NaLiPbCl4 (space group Imma, No. 74), (101)-oriented surface by ML-r²SCAN → ionization potential 6.4 eV
NaSi2P3 (space group C2/c, No. 15), (101)-oriented surface by ML-r2SCAN+rVV10 → ionization potential 4.8 eV
Cd8Zn23CoTe32 (space group P-42m, No. 111), (001)-oriented surface by ML-r²SCAN → ionization potential 5.2 eV
Tl2InGaTe4 (space group P4/nbm), (111) surface by ML-r2SCAN+rVV10 → ionization potential 5.0 eV